crystal	space group	system	functional	remark	result
trigonal CdCsF₉GeZn₂	P3̄m1, No. 164	-	ML-r2SCAN meta-GGA	-	valence-band hole effective mass 3.7 m_0
amorphous Al₂O₃-HfO₂-La₂O₃ (28.7 mol% Al₂O₃ and 18.4 mol% La₂O₃, balance HfO₂)	-	-	ML-r2SCAN+rVV10	a learned potential made the glass	Young's modulus 119 GPa
Ni3B on GaSb(001)	-	-	ML-r2SCAN meta-GGA	-	specific interface energy γ_i 0.90 J/m²
VPt/Si(001) contact, with segregated Bi	-	-	ML-r2SCAN meta-GGA	-	specific interface energy γ_i 0.61 J/m²
Ti(0001) on HfSi(111)	-	-	ML-r2SCAN+rVV10	this method failed a lab check	ideal work of separation (W_sep) 3.98 J/m²
amorphous SiO₂/HfO₂ gate stack with 75% Ca–25% Ga oxide dipole layer	-	-	ML-r2SCAN meta-GGA	a learned potential made the glass; this method failed a lab check; the HfO2 is largely crystalline	shift in threshold voltage -0.661 V
monoclinic Ag₂Hf₄Mo₃O₂₄Pt₃	C2, No. 5	-	ML-r2SCAN meta-GGA	-	static k value 17.4
GaAsO₄(011̄2) covered by Pd₇Se₄(100)	-	-	ML-r2SCAN+rVV10 with HSE06 band edges	this method failed a lab check	n-type SBH 1.59 eV
CoPt2Be3	P-3m1	(01-11) surface	ML-r2SCAN meta-GGA	-	work function Φ 4.63 eV
interface of PbHf₀.₅Ge₀.₅O₃ with NaTa₀.₂₅Sb₀.₇₅O₃ grown on LaAl₀.₅Y₀.₅O₃(001)	-	-	an ML model of a dielectric-dependent hybrid with spin–orbit coupling	this method failed a lab check	conduction band offset ΔE_c (positive if lower in the first layer) -0.75 eV
amorphous S₈Se₈₈W₄	-	-	ML-r2SCAN+rVV10	a learned potential made the glass	mass density ρ_m 4.13 g/cm³
amorphous P₀.₈₄Si₀.₁₆OxNy (N/(N+O) = 0.07)	-	-	ML-r2SCAN+rVV10	a learned potential made the glass	energy of formation -2.27 eV/atom
amorphous P14Te9Se77	-	-	ML-r2SCAN with HSE06's shift	a learned potential made the glass; this method failed a lab check	estimated Tauc optical gap 1.28 eV
crystalline Zr₃TaC₄/amorphous HfO₂ gate stack	-	-	ML-r2SCAN meta-GGA	a learned potential made the glass; this method failed a lab check	effective gate work function φ_m,eff 4.14 eV
crystalline Ta₃MoN₄/amorphous ZrO₂ gate stack	-	-	ML-r2SCAN meta-GGA	a learned potential made the glass	work of separation with slabs frozen at the interface geometry 1.45 J/m²
LaScCBr2	P63mc	-	ML-r2SCAN+rVV10	-	estimated energy gap 1.09 eV
interface of InAs₀.₈₁₂₅Sb₀.₁₈₇₅ with InAs grown on GaP₀.₆₂₅Sb₀.₃₇₅(001)	-	-	ML-HSE06 with spin–orbit coupling	this method failed a lab check	conduction band offset ΔE_c (positive if lower in the first layer) -0.04 eV
Y2Al11Pb5	P-3	-	ML-r2SCAN meta-GGA	-	estimated energy gap 0.00 eV
monoclinic Ga₄O₁₉Sc₄Sr₈	Cm, No. 8	-	ML-r2SCAN, quasi-harmonic to first order	-	r2SCAN-calculated average linear thermal expansivity at T = 300 K 9.8 ×10⁻⁶ K⁻¹
monoclinic O₆ScSr₂W (1 0 1̄)	P2₁/c, No. 14	from the bulk band edges	ML-r2SCAN+U	-	ionization potential (IP) 3.67 eV
interface of β-Al₀.₅Ga₁.₅O₃ with β-Al₁.₂₅In₀.₂₅Ga₀.₅O₃ grown on β-Al₀.₅In₀.₂₅Ga₁.₂₅O₃(2̄01)	-	-	an ML model of a dielectric-dependent hybrid with spin–orbit coupling	this method failed a lab check	valence band offset ΔE_v (positive if lower in the second layer) 0.13 eV
interface of CdS₀.₇₅Te₀.₂₅ with In₀.₅Al₀.₅As₀.₉₃₇₅Sb₀.₀₆₂₅ grown on InAs(001)	-	-	ML-HSE06 with spin–orbit coupling	this method failed a lab check	valence band offset ΔE_v (positive if lower in the second layer) -0.63 eV
monoclinic BiNbO₄	P2/c, No. 13	-	ML-G0W0 with spin-orbit coupling	-	estimated energy gap 3.48 eV
LiZnP(110)/AlInAs₂(100) [zincblende (110)]	-	-	ML-r2SCAN+rVV10	this method failed a lab check	separation work 1.54 J/m²